Predictions of a model fitted to DFT for possibly hypothetical materials (not simulated directly).

[ML-r2SCAN with HSE06's shift] a-Ge₀.₅₅Al₀.₄₁La₀.₀₄Ox (remark: a learned potential made the glass; this method failed a lab check): predicted optical band gap (Tauc) = 4.73 eV
[ML-r2SCAN with HSE06's shift] amorphous Zr44Hf32Al24 oxide (remark: a learned potential made the glass; this method failed a lab check): predicted optical band gap (Tauc) = 5.30 eV
[ML-r2SCAN with HSE06's shift] a-Ge₀.₃₇S₀.₃₄Si₀.₂₉ (remark: a learned potential made the glass; this method failed a lab check): predicted optical band gap (Tauc) = 1.05 eV
[ML-r2SCAN with HSE06's shift] a-Se₀.₆₉As₀.₃₁ (remark: a learned potential made the glass; this method failed a lab check): predicted optical band gap (Tauc) = 1.55 eV
[ML-r2SCAN with HSE06's shift] amorphous Hf87P13 oxynitride with 46% N (remark: a learned potential made the glass; this method failed a lab check): predicted optical band gap (Tauc) = 3.44 eV
[ML-r2SCAN with HSE06's shift] amorphous hafnium titanium oxide (Ti/(Hf+Ti) = 0.03) (remark: a learned potential made the glass; this method failed a lab check): predicted optical band gap (Tauc) = 4.88 eV
[ML-r2SCAN with HSE06's shift] a-In₀.₆₁Sb₀.₂₅Se₀.₁₄ (remark: a learned potential made the glass; this method failed a lab check): predicted optical band gap (Tauc) = 0.27 eV
[ML-r2SCAN with HSE06's shift] a-Al₀.₄₃Ta₀.₃₅Hf₀.₂₂Ox (remark: a learned potential made the glass; this method failed a lab check): predicted optical band gap (Tauc) = 4.95 eV
[ML-r2SCAN with HSE06's shift] amorphous silicon aluminum barium oxynitride (Si₀.₆₅Al₀.₂₇Ba₀.₀₈O₀.₃₆₈N₀.₉₄₅) (remark: a learned potential made the glass; this method failed a lab check): predicted optical band gap (Tauc) = 4.59 eV
[ML-r2SCAN with HSE06's shift] a-Hf₀.₇₇Si₀.₁₉Al₀.₀₄Ox (remark: a learned potential made the glass; this method failed a lab check): predicted optical band gap (Tauc) = 5.66 eV
[ML-r2SCAN with HSE06's shift] amorphous Ti82Y15B3 oxide (remark: a learned potential made the glass; this method failed a lab check): predicted optical band gap (Tauc) = 4.09 eV
[ML-r2SCAN with HSE06's shift] a-Se₀.₆₂Te₀.₃₄Zn₀.₀₄ (remark: a learned potential made the glass; this method failed a lab check): predicted optical band gap (Tauc) = 0.84 eV